These calculated values have been blurred a little, so none is exact

With approximate HSE06, we obtain for oxygen in place of one arsenic atom paired with zinc at a gallium site in zinc-blende GaAs (remark: the host may rearrange around O_As–Zn_Ga(-2); at or just beyond a band edge in HSE06) a ε(0/-2) referenced to the valence band edge of 1.14 eV.

Calculations on a nearest-neighbor pair of Ga at a Zr site and a F_O substitution in monoclinic ZrO2 (space group P21/c) with approximate HSE06 yield a +1/0 level, VBM-referenced of 0.13 eV.

Calculations on a complex of Cl substituting for S and the W-on-Mo substitution at nearest-neighbour separation in 2H-MoS2 (space group P63/mmc) with approximate HSE06 yield a binding energy for E_F pinned at mid-gap of -0.27 eV.

Calculations on a C atom occupying a Si site next to Sc substituting for Si in 4H-SiC with approximate HSE06 yield a transition level for +1/0 relative to the VBM of 0.27 eV.

With approximate HSE06, we obtain for substitutional sulfur on the oxygen sublattice next to a fluorine atom at an interstitial site in α-quartz SiO2 (remark: S_O–F_i(+3) can rearrange into a lower defect; S_O–F_i(+3) may not be converged; the host may rearrange around S_O–F_i(+3)) a transition level for +3/+1 relative to the VBM of -0.48 eV.

With approximate HSE06, we obtain for O substituting for N with a single H interstitial as its nearest neighbour in wurtzite GaN a transition level above valence band (+2/0) of 1.79 eV.

With approximate HSE06, we obtain for interstitial H beside a missing Ge atom in zinc-blende SiGe (space group F-43m) (an ordered alloy) (remark: v_Ge–H_i(-2) can rearrange into a lower defect; v_Ge(-1) can rearrange into a lower defect) a binding energy (positive if they attract) (v_Ge(-1) + H_i(-1) → v_Ge–H_i(-2)) of 2.07 eV.

With approximate HSE06, we obtain for a nearest-neighbor pair of a Zn atom occupying a Ga site and Cd at a Ga site in zinc-blende GaP a reaction energy gain for Cd_Ga(-1) + Zn_Ga(-1) + h⁺ → Cd_Ga–Zn_Ga(-1) of -0.21 eV.